ML estimates for possibly hypothetical materials (not simulated directly):

an ML model of a dielectric-dependent hybrid with spin–orbit coupling run on β-Al0.25In0.25Ga1.5O3/β-Al0.5In0.5GaO3 interface, coherently strained to (010)-oriented β-Al0.5Ga1.5O3 (remark: this method failed a lab check) finished: valence band offset ΔE_v (positive if lower in β-Al0.5In0.5GaO3) = -0.21 eV
an ML model of a dielectric-dependent hybrid with spin–orbit coupling run on LaScO3/La0.5Y0.5ScO3 on LaSc0.75In0.25O3(001) (remark: this method failed a lab check) finished: valence band offset ΔE_v (positive if lower in La0.5Y0.5ScO3) = -0.02 eV
an ML model of a dielectric-dependent hybrid with spin–orbit coupling run on β-Al0.25In0.25Ga1.5O3/β-Al0.75In0.5Ga0.75O3 interface, coherently strained to (001)-oriented β-Al0.5Ga1.5O3 (remark: this method failed a lab check) finished: valence band offset ΔE_v (positive if lower in β-Al0.75In0.5Ga0.75O3) = -0.12 eV
an ML model of a dielectric-dependent hybrid with spin–orbit coupling run on Sr0.5Ca0.5GeO3/PbSnO3 interface, coherently strained to (001)-oriented La0.5Bi0.5InO3 (remark: this method failed a lab check) finished: valence band offset ΔE_v (positive if lower in PbSnO3) = -0.32 eV
an ML model of a dielectric-dependent hybrid with spin–orbit coupling run on β-Al1.25Ga0.75O3/β-Al1.25In0.25Ga0.5O3 interface, coherently strained to (001)-oriented β-Al0.5In0.25Ga1.25O3 (remark: this method failed a lab check) finished: valence band offset ΔE_v (positive if lower in β-Al1.25In0.25Ga0.5O3) = 0.03 eV
an ML model of a dielectric-dependent hybrid with spin–orbit coupling run on BaZr0.75Sn0.25O3/Ba0.5Pb0.5HfO3 interface, coherently strained to (001)-oriented SrTiO3 (remark: this method failed a lab check) finished: valence band offset ΔE_v (positive if lower in Ba0.5Pb0.5HfO3) = -0.97 eV
an ML model of a dielectric-dependent hybrid with spin–orbit coupling run on PbTiO3/NaNb0.75Sb0.25O3 interface, coherently strained to (001)-oriented KTaO3 (remark: this method failed a lab check) finished: valence band offset ΔE_v (positive if lower in NaNb0.75Sb0.25O3) = 1.22 eV
an ML model of a dielectric-dependent hybrid with spin–orbit coupling run on La0.5Y0.5LuO3/BaZr0.25Ti0.75O3 interface, coherently strained to (001)-oriented LaGa0.5Sc0.5O3 (remark: this method failed a lab check) finished: valence band offset ΔE_v (positive if lower in BaZr0.25Ti0.75O3) = 0.51 eV
an ML model of a dielectric-dependent hybrid with spin–orbit coupling run on Sr0.5Pb0.5Zr0.25Ti0.75O3/La0.5Y0.5ScO3 on K0.5Na0.5NbO3(001) (remark: this method failed a lab check) finished: valence band offset ΔE_v (positive if lower in La0.5Y0.5ScO3) = 0.90 eV
an ML model of a dielectric-dependent hybrid with spin–orbit coupling run on PbSnO3/Ba0.5Pb0.5TiO3 on SrSnO3(001) (remark: this method failed a lab check) finished: valence band offset ΔE_v (positive if lower in Ba0.5Pb0.5TiO3) = -0.20 eV
an ML model of a dielectric-dependent hybrid with spin–orbit coupling run on SrSnO3/Ba0.5Ca0.5ZrO3 interface, coherently strained to (001)-oriented SrTiO3 (remark: this method failed a lab check) finished: valence band offset ΔE_v (positive if lower in Ba0.5Ca0.5ZrO3) = -0.34 eV
an ML model of a dielectric-dependent hybrid with spin–orbit coupling run on NaSbO3/BiAl0.5Ga0.5O3 interface, coherently strained to (001)-oriented PrScO3 (remark: this method failed a lab check) finished: valence band offset ΔE_v (positive if lower in BiAl0.5Ga0.5O3) = -1.17 eV
an ML model of a dielectric-dependent hybrid with spin–orbit coupling run on BaHf0.25Ti0.75O3/LaScO3 interface, coherently strained to (001)-oriented BaZr0.75Sn0.25O3 (remark: this method failed a lab check) finished: valence band offset ΔE_v (positive if lower in LaScO3) = 0.25 eV
an ML model of a dielectric-dependent hybrid with spin–orbit coupling run on β-Al1.25In0.5Ga0.25O3/β-Ga2O3 interface, coherently strained to (001)-oriented β-AlGaO3 (remark: this method failed a lab check) finished: valence band offset ΔE_v (positive if lower in β-Ga2O3) = -0.01 eV
an ML model of a dielectric-dependent hybrid with spin–orbit coupling run on PbZr0.25Sn0.75O3/PbTiO3 on BaHf0.75Ti0.25O3(001) (remark: this method failed a lab check) finished: valence band offset ΔE_v (positive if lower in PbTiO3) = -0.49 eV
an ML model of a dielectric-dependent hybrid with spin–orbit coupling run on β-Al0.25In0.5Ga1.25O3/β-Ga2O3 interface, coherently strained to (010)-oriented β-AlGaO3 (remark: this method failed a lab check) finished: valence band offset ΔE_v (positive if lower in β-Ga2O3) = 0.23 eV
an ML model of a dielectric-dependent hybrid with spin–orbit coupling run on LaGaO3/SrZr0.75Ti0.25O3 interface, coherently strained to (001)-oriented KTaO3 (remark: this method failed a lab check) finished: valence band offset ΔE_v (positive if lower in SrZr0.75Ti0.25O3) = 0.27 eV
an ML model of a dielectric-dependent hybrid with spin–orbit coupling run on β-Al0.5In0.5GaO3/β-AlGaO3 interface, coherently strained to (010)-oriented β-Al0.75Ga1.25O3 (remark: this method failed a lab check) finished: valence band offset ΔE_v (positive if lower in β-AlGaO3) = 0.29 eV
an ML model of a dielectric-dependent hybrid with spin–orbit coupling run on Ba0.5Ca0.5HfO3/Ba0.5Pb0.5ZrO3 on Ba0.5Sr0.5Zr0.75Sn0.25O3(001) (remark: this method failed a lab check) finished: valence band offset ΔE_v (positive if lower in Ba0.5Pb0.5ZrO3) = -0.93 eV
an ML model of a dielectric-dependent hybrid with spin–orbit coupling run on β-AlGaO3/β-Ga2O3 interface, coherently strained to (010)-oriented β-Al1.25In0.25Ga0.5O3 (remark: this method failed a lab check) finished: valence band offset ΔE_v (positive if lower in β-Ga2O3) = -0.01 eV
an ML model of a dielectric-dependent hybrid with spin–orbit coupling run on LaAlO3/Ba0.5Ca0.5HfO3 on SrTiO3(001) (remark: this method failed a lab check) finished: valence band offset ΔE_v (positive if lower in Ba0.5Ca0.5HfO3) = 0.43 eV
an ML model of a dielectric-dependent hybrid with spin–orbit coupling run on Ba0.5Sr0.5Zr0.25Hf0.75O3/SrHfO3 interface, coherently strained to (001)-oriented BaSnO3 (remark: this method failed a lab check) finished: valence band offset ΔE_v (positive if lower in SrHfO3) = 0.04 eV
an ML model of a dielectric-dependent hybrid with spin–orbit coupling run on Sr0.5Pb0.5Zr0.5Sn0.5O3/SrZrO3 interface, coherently strained to (001)-oriented SrTiO3 (remark: this method failed a lab check) finished: valence band offset ΔE_v (positive if lower in SrZrO3) = 1.18 eV
an ML model of a dielectric-dependent hybrid with spin–orbit coupling run on YScO3/Sr0.5Pb0.5Zr0.25Sn0.75O3 interface, coherently strained to (001)-oriented YScO3 (remark: this method failed a lab check) finished: valence band offset ΔE_v (positive if lower in Sr0.5Pb0.5Zr0.25Sn0.75O3) = -0.45 eV
an ML model of a dielectric-dependent hybrid with spin–orbit coupling run on LaLuO3/YGa0.5In0.5O3 interface, coherently strained to (001)-oriented Ba0.5Ca0.5Hf0.75Ge0.25O3 (remark: this method failed a lab check) finished: valence band offset ΔE_v (positive if lower in YGa0.5In0.5O3) = 0.51 eV
an ML model of a dielectric-dependent hybrid with spin–orbit coupling run on NaSbO3/KTaO3 on SrHf0.25Ti0.75O3(001) (remark: this method failed a lab check) finished: valence band offset ΔE_v (positive if lower in KTaO3) = -0.46 eV
an ML model of a dielectric-dependent hybrid with spin–orbit coupling run on β-Al0.5Ga1.5O3/β-AlIn0.5Ga0.5O3 interface, coherently strained to (−201)-oriented β-Al0.5Ga1.5O3 (remark: this method failed a lab check) finished: valence band offset ΔE_v (positive if lower in β-AlIn0.5Ga0.5O3) = -0.31 eV
an ML model of a dielectric-dependent hybrid with spin–orbit coupling run on β-AlGaO3/β-Al1.5Ga0.5O3 interface, coherently strained to (010)-oriented β-Al0.5In0.25Ga1.25O3 (remark: this method failed a lab check) finished: valence band offset ΔE_v (positive if lower in β-Al1.5Ga0.5O3) = 0.14 eV
an ML model of a dielectric-dependent hybrid with spin–orbit coupling run on β-Al0.5Ga1.5O3/β-Al0.5In0.5GaO3 interface, coherently strained to (010)-oriented β-Al1.5In0.25Ga0.25O3 (remark: this method failed a lab check) finished: valence band offset ΔE_v (positive if lower in β-Al0.5In0.5GaO3) = -0.20 eV
an ML model of a dielectric-dependent hybrid with spin–orbit coupling run on BaHf0.75Ge0.25O3/SrSnO3 on PbHfO3(001) (remark: this method failed a lab check) finished: valence band offset ΔE_v (positive if lower in SrSnO3) = 0.27 eV
an ML model of a dielectric-dependent hybrid with spin–orbit coupling run on Sr0.5Ca0.5Hf0.25Sn0.75O3/LaScO3 on PrScO3(001) (remark: this method failed a lab check) finished: valence band offset ΔE_v (positive if lower in LaScO3) = -0.71 eV
an ML model of a dielectric-dependent hybrid with spin–orbit coupling run on BiScO3/CaHf0.5Ti0.5O3 interface, coherently strained to (001)-oriented SrTiO3 (remark: this method failed a lab check) finished: valence band offset ΔE_v (positive if lower in CaHf0.5Ti0.5O3) = 1.21 eV